Estimated by a model fitted to DFT

ML-estimated r2SCAN predicts that interstitial B diffusion in ZrO2 (P21/c) (monoclinic, charge -1) has a kinetic barrier to long-range diffusion of 1.72 eV.

ML-predicted r2SCAN predicts that Te migration by the interstitial mechanism in HfSiO4 (I41/amd) (zircon-type, charge +4) has a rate-limiting migration barrier of 2.11 eV.

ML-r2SCAN predicts that mobile interstitial Pd [+3] in quartz-type GeO2 has an energy barrier for diffusion (excluding formation) of 0.72 eV.

surrogate DFT-r2SCAN predicts that vanadium migration by the interstitial mechanism in SiGe (F-43m) (ordered zinc-blende, charge +3) has a migration barrier of 1.31 eV.

ML-predicted r2SCAN predicts that In substituting Zn and migrating via a Zn vacancy with charge -1 in ZnO (P63mc) (wurtzite) has a migration barrier of 1.2 eV.

ML-predicted r2SCAN predicts that S migration by the vacancy mechanism in Al (Fm-3m) (fcc, on Al's site, paired with a vacancy of Al) has a kinetic barrier to long-range diffusion of 1.06 eV.

surrogate HSE06 gives migration of interstitial antimony in Ga2O3 (C2/m) (β-phase, charge +1) a rate-limiting migration barrier of 0.5 eV.

ML-estimated r2SCAN predicts that In_i [+3] in rhombohedral LiTaO3 has a migration barrier of 2.34 eV.

ML-predicted HSE06 gives the Nb_In-V_In pair [-3] in bixbyite In2O3 a kinetic barrier to long-range diffusion of 2.84 eV.

ML-estimated HSE06 gives Mn interstitial carrying total charge +1 in polar orthorhombic HfO2 a hopping barrier for long-range diffusion of 2.45 eV.

surrogate r2SCAN gives interstitial Au diffusion in BN (F-43m) (zinc-blende, charge -1) an activation energy for migration of 1.43 eV.

ML-HSE06 gives Ge in interstitial configuration with charge +4 in fluorite CaF2 a migration barrier of 2.41 eV.